Crystal, Symmetry, Method, Remark, Result
(11-21)-oriented hexagonal CaCo4LaSi2 surface, P-6m2, ML-r2SCAN, -, adsorption energy of O by r2SCAN -2.3 eV
monoclinic Ag2GaGdO3Te, C2, ML-r2SCAN+rVV10, -, mean lattice thermal conductivity with one isotope of each element at 300 K by the Boltzmann equation in r2SCAN 1.3 W/(m K)
monoclinic Ca2GeInN, P2_1/m, ML-r2SCAN+rVV10, -, mean lattice thermal conductivity with one isotope of each element at 300 K by the Boltzmann equation in r2SCAN 2.9 W/(m K)
crystalline Hf3AlC4/a-ZrO2, -, ML-r2SCAN, a learned potential made the glass, unrelaxed work of separation 3.8 J/m²